Estimates, from a fitted model

Columns: ML-estimated formation enthalpy [eV/atom]; ML-estimated linear expansion coefficient [10⁻⁶/K]
indium selenobromide, -0.82 20.8
TeCl2 (Pnma), -0.51 28.4
AgAsS, -0.11 9.7
Co₀.₇₈Al₂.₂₂O₄, -3.02 8.0
YK₃, 0.11 49.0
NaDyF4, -4.00 16.9
sodium hexafluoroplatinate(IV), -2.27 28.5
H₁₄MnRb₃Y₃, -0.44 20.5
H₂Co₂SiO₅, -1.80 10.1
Li₂Ga₃, -0.29 24.1
Si2S2C, -0.55 6.9
Pt₃P, -0.37 10.2
caesium tribromide, -1.11 50.3
Tb0.99Er0.01N, -1.84 8.9
NaAg9S5, -0.23 22.3
NaY₃Sn₂O₃F₈, -3.43 15.5
InRhO₃, -1.42 7.9
Ga3Ge, -0.06 16.8
Rb₄N₃, -0.15 33.3
Eu₂Pb₂S₇, -1.15 13.4
TeReSe, -0.33 9.2
Na3GaN2, -0.33 21.7
Rh₂₃C₆ (Fm3̄m, no. 225), 0.04 8.6
HfInCo₂, -0.40 10.9